V2Se9 (P-1), N on Se's site by ML-DD-RSH-CAM (remark: further charges may be stable) → acceptor ionization energy (0/−1) 1.22 eV
GeO₁.₀₆₃N₀.₆₂₄ glass by an ML model of a learned potential → density 3.87 g/cm^3
Sc₄PtNi (P4/mmm) by ML-r²SCAN → G 35.5 GPa
Nb₃Te/AlN(10-10) by ML-r²SCAN with HSE06 band edges (remark: this method failed a lab check) → ΦBn 2.54 eV
W in the Al matrix (T = 700 K) by ML-r²SCAN → Gibbs energy of GB segregation -0.35 eV
BaCu₂O₂(100) [I4₁/amd]/ScAlN₂(100) [Pmc2₁] [wurtzite (11-20)] by ML-r²SCAN+rVV10 with HSE06 band edges → band offset VBM(BaCu₂O₂) − VBM(ScAlN₂) -0.17 eV
tricalcium borate (I-4) by ML-r²SCAN+U+rVV10 → G 37.3 GPa
Hg₃VLiRb₂S₇ (Fddd) by ML-r²SCAN+rVV10 (remark: without LO-TO splitting) → maximum zone-center phonon frequency (no LO-TO splitting) 461 cm⁻¹
BiIn0.75Lu0.25O3/SrTiO3 on SrTiO3(001) by an ML model of a dielectric-dependent hybrid+SOC (remark: this method failed a lab check) → band offset VBM(BiIn₀.₇₅Lu₀.₂₅O₃) − VBM(SrTiO₃) 0.74 eV
ScSi/O-terminated diamond(001) by ML-r²SCAN with HSE06 band edges (remark: this method failed a lab check) → ΦBn 3.27 eV
InₓAl₁₋ₓP (x = 0.625)/AlAs grown on In₀.₁₂₅Ga₀.₈₇₅As(001) by ML-HSE06+SOC (remark: this method failed a lab check) → band offset VBM(In₀.₆₂₅Al₀.₃₇₅P) − VBM(AlAs) -0.12 eV
In2Th2Te (I41/amd), (100) surface by ML-r²SCAN+rVV10 → surface energy 0.97 J m-2